Approximate values from a learned model (not first-principles results).

ML-r2SCAN gives tetragonal Ca2Cu4Ge3Sb (P-4m2) a plasma frequency of 5.11 eV.